TiNb4S8 [P63/mmc] | ML-r²SCAN | estimated bandgap: 0.0 eV
Ca2Pd4Si3 [Cmce] | ML-HSE | estimated bandgap: 0.0 eV
OsAl2(001) covered by tetragonal germanium dioxide (110) | ML-r2SCAN+rVV10 (remark: this method failed a lab check) | work of separation (WoS): 2.4 J/m2
BaAgF5(100) [C2/c] | ML-r²SCAN | IP: 7.9 eV
SrBi2O(BO3)2 [R3c] | ML-r2SCAN+rVV10 | formation energy from the elements: -2.3 eV per atom
Cu2O [Cmcm], temperature: 300 | ML-r²SCAN | lattice contribution to the thermal conductivity at 300 K (directional average, single isotope per element, r2SCAN + BTE): 4 W m-1 K-1
SrCu2SiSe4 [P21212] | ML-r2SCANh | estimated bandgap: 2.0 eV
Sc4Rh3P [Pmmm] | ML-r²SCAN | Drude plasma frequency: 3.7 eV
SmTi2Ir2 [I4/mmm] | ML-r²SCAN | formation energy from the elements: -0.9 eV per atom
Ag2BaGeS4(100) covered by nickel subsulfide (10-11) | ML-r2SCAN+rVV10 (remark: this method failed a lab check) | work of separation (WoS): 0.7 J/m2
In0.375Ga0.625As0.25P0.75/GaAs0.0625P0.875Sb0.0625, pseudomorphic on InP(001) | ML-HSE06+SOC (remark: this method failed a lab check) | valence band offset E_v(In0.375Ga0.625As0.25P0.75) − E_v(GaAs0.0625P0.875Sb0.0625): -0.2 eV
RaMnO4 [Cmc21] | ML-r²SCAN | compression modulus: 52 GPa
melt-quenched amorphous 33.9B2O3·31.4P2O5·34.7ZrO2 | ML-r2SCAN with HSE06's shift (remark: a learned potential made the glass; this method failed a lab check) | estimated Tauc gap: 5.9 eV
FeNi3(110)/rubidium bromide (100) interface | ML-r2SCAN+rVV10 with HSE06 band edges (remark: this method failed a lab check) | n-SBH: 1.4 eV
Ca4AlAg [P4/mmm] | ML-r²SCAN | formation energy from the elements: -0.2 eV per atom
TiV5Si2(112) [P-4m2] | ML-r2SCAN+D4 | vacuum work function: 3.9 eV
LiCoPtS4 [Imma] | ML-r²SCAN | static dielectric constant κ: 12
LuCo2In [Fm-3m], (110) surface | ML-r²SCAN | *CH3 adsorption energy ΔE from r2SCAN: 0.1 eV
Nd4I4Br2O3 [P-1] | ML-r2SCAN+rVV10 (remark: without LO-TO splitting) | highest optical phonon frequency at Γ: 525 cm-1
ZnFeVO4 [C2/m] | ML-r2SCAN+U and HSE06 | static dielectric constant κ: 14
Zr2ORh(101) [P4/mmm] | ML-r²SCAN | vacuum work function: 3.5 eV
Ba3LaB9O18 [P63/m], Ba–La antisite pair, charge: 0 | ML-r²SCAN | total energy change on exchanging the positions of two nearby atoms: 1.4 eV
CsCdAsS3 [P21/c] | ML-HSE | electronic contribution to the dielectric constant: 4.4
zinc(0001)/ML tin monosulfide | ML-r2SCAN+rVV10 | unrelaxed interfacial cleavage energy: 0.5 J/m2
Ba2LaInO5 [Cmc21] | ML-r²SCAN (remark: without LO-TO splitting) | highest optical phonon frequency at Γ: 564 cm-1
BaCo(PO4)2 [R-3] | ML-r2SCAN+U | hole effective mass m_h*: 5 m_0
niobium(110) on niobium pentoxide (111) (B-type pentoxide structure) | ML-r2SCAN+rVV10 with HSE06 band edges | n-SBH: 0.3 eV
TiNb2Ge [Cmcm] | ML-r²SCAN | compression modulus: 161 GPa
melt-quenched amorphous 78SiO2·13.4Al2O3·5.5B2O3·3P2O5 | ML-r2SCAN+rVV10 (remark: a learned potential made the glass) | Young's modulus E: 67 GPa
Zr6Ge2B [P-62m] | ML-r²SCAN | Drude plasma frequency: 3.0 eV
rhenium(0001)/ML phosphorene | ML-r2SCAN+rVV10 | unrelaxed interfacial cleavage energy: 3.8 J/m2
Mn3V22Ru9W6 [P-3m1] | ML-r²SCAN | shear modulus: 111 GPa